At the ML-r²SCAN+rVV10 with HSE06 band edges level, a Td-WTe2 contact to monolayer Bi2Se3 (remark: this method failed a lab check) shows an electron barrier of -0.51 eV.

At the ML-r²SCAN level, Mn1 O4 Pd1 (C2, No. 5) shows a mean electron mass of 1.39 m_e.

At the ML-r²SCAN+D3 level, glassy Si5Sb8S87 (remark: a learned potential made the glass) shows a formation energy of -0.06 eV/atom.

According to ML-r²SCAN, the As2 Ni3 Sr1 (2 0 -3) surface (C2/m, No. 12) has a work function of 3.66 eV.

At the ML-r²SCAN level, glassy (La2O3)0.399(SiO2)0.49(TiO2)0.112 (remark: a learned potential made the glass) shows a formation energy of -3.45 eV/atom.

At the ML-r²SCAN+rVV10 level, the Br2 Ga1 I1 Se1 Yb1 (0 1 0) surface (Pmm2, No. 25) shows an ionization energy of 4.51 eV.

According to ML-r²SCAN+rVV10 with HSE06 band edges, Pnma CaTiO3(001) on Pnma YScO3(001) has a valence offset (film less substrate) of -0.58 eV.

According to ML-r²SCAN, Ca3Pt7P2 (Cmmm) has a plasma frequency of 3.45 eV.

According to ML-r²SCAN, glassy Al0.8Ca0.2O0.671N0.486 (remark: a learned potential made the glass) has a static dielectric constant of 10.4.

According to ML-r²SCAN+rVV10 with HSE06 band edges, a Fm-3m CsF(110)/Pnma Ca2GeO4(010) heterostructure has a valence offset (film less substrate) of -1.23 eV.

At the ML-RPBE level, the (110) surface of Sc7HfZr4 (P2/m) shows an adsorption energy of C by RPBE of 0.23 eV.

According to ML-r²SCAN+U, F12 Mn3 Sn1 Zn2 (P-31c, No. 163) has a hole mass of 5.3 m_e.

At the ML-r²SCAN+rVV10 level, glassy Y0.87Al0.13O0.6N0.6 (remark: a learned potential made the glass) shows a Young's modulus of 109 GPa.

At the ML-r²SCAN level, Ag14 Mg3 Pd2 Y3 Zn16 (R-3m, No. 166) shows an energy of formation of -0.23 eV/atom.

According to ML-r²SCAN+rVV10, glassy (PbO)0.91(SiO2)0.09 (remark: a learned potential made the glass) has a formation energy of -1.45 eV/atom.

At the ML-r²SCAN with HSE06 band edges level, TiCu on AlGaN2(10-10) (remark: this method failed a lab check) shows an electron barrier of 1.31 eV.